ML-HSE06 + spin-orbit coupling gives CdSe0.1875Te0.8125/InSb on CdTe(001) (remark: this method failed a lab check) an electron barrier from the first layer into the second of -0.3 eV.

ML-r²SCAN+rVV10 with HSE06 band edges predicts that skutterudite IrAs3 (100) on top of orthorhombic Ag2SO4 (011), coincidence cell 2 has a valence offset (film less substrate) of 2.2 eV.

ML-r2SCAN gives a (0001)-oriented surface of rhombohedral cadmium indium molybdenum selenide (Cd2InMo3Se8) in #166 an adsorption energy of CO by r2SCAN of -0.8 eV.

ML-r2SCAN gives orthorhombic zirconium copper antimonide (Zr6Cu6Sb17) in #47 (remark: without LO-TO splitting) a highest zone-center phonon frequency of 220 cm⁻¹.